ML estimates for known or invented materials (not first-principles results):

ML-r2SCAN meta-GGA run on ThErP₂ (space group P4/mmm, no. 123) finished: intrinsic resistivity at 300 K = 14.6 μΩ·cm